Calculated results with some random noise added

Crystal & Space group & System & Functional & Remark & Result \\
\hline
zinc-blende AlAs & F-43m & extra, interstitial H atom & approximate HSE06 & - & +1/-1 level below the conduction band minimum 1.05 eV \\
Hf0.5Zr0.5O2 in hafnia's polar orthorhombic form, with Hf and Zr in alternate (001) planes & - & nearest-neighbour pair of substitutional Mg on the Hf site and a single Ga atom replacing Hf & approximate HSE06 & the host may rearrange around Ga_Hf–Mg_Hf(+2); the host may rearrange around Ga_Hf–Mg_Hf(+1) & CBM-referenced depth of ε(+2/+1) 5.08 eV \\
diamond (C) & - & beryllium at a carbon site & approximate HSE06 & - & 0/-1 level below the conduction band minimum 4.9 eV \\
quartz-type GeO2 & - & V_O defect immediately neighbouring an empty O lattice site & approximate HSE06 & v_O–v_O(+4) may not be converged; v_O–v_O(+2) may not be converged & transition level below conduction band (+4/+2) 3.23 eV \\